Estimated by a model fitted to DFT

With estimated r2SCAN+rVV10, we obtain for a film of zinc silicon arsenide (101) on MgMoN2 (10-12) a work of separation of 0.87 J/m².
Calculations on a film of FeNi3 (111) on Ca2ZnN2 (001) with estimated r2SCAN+rVV10 (remark: this method failed a lab check: work of separation) yield a work of separation of 1.09 J/m².
With estimated r2SCAN+rVV10, we obtain for a film of calcium (110) on hexagonal carbon (0001) a work of separation of 0.8 J/m².
With estimated r2SCAN+rVV10, we obtain for a film of LaCd (100) on MgAl2C2 (10-11) (remark: this method failed a lab check: work of separation) a work of separation of 1.66 J/m².
Calculations on a film of tetragonal yttrium disilicide (001) on molybdenum diselenide (0001) with estimated r2SCAN+rVV10 (remark: this method failed a lab check: work of separation) yield a work of separation of 0.38 J/m².
With estimated r2SCAN+rVV10, we obtain for a film of molybdenum diphosphide (010) on Ta2GaC (0001) a work of separation of 3.51 J/m².
Calculations on a film of titanium monoboride (001) on Sb2Te (0001) with estimated r2SCAN+rVV10 yield a work of separation of 1.97 J/m².
With estimated r2SCAN+rVV10, we obtain for Pm-3m NiAl(111) on P6/mmm ThNi2(0001) a work of separation of 4.74 J/m².
Calculations on a film of Ni3Sn4 (100) on zinc silicon nitride (010) with estimated r2SCAN+rVV10 (remark: this method failed a lab check: work of separation) yield a work of separation of 2.11 J/m².
Calculations on P-3m1 AgScSe2(10-14) on C2/m AlNbO4(20-1) with estimated r2SCAN+rVV10 yield a work of separation of 0.71 J/m².
With estimated r2SCAN+rVV10, we obtain for P6/mmm NbAu2(11-20) on Pm-3m PrCd(110) a work of separation of 2.93 J/m².
Calculations on ruthenium aluminide (110)/TaN-terminated ε-Fe2N-structured ditantalum nitride (−12−11) with estimated r2SCAN+rVV10 (remark: this method has passed no lab check, and failed one on pairs that react) yield a work of separation of 4.39 J/m².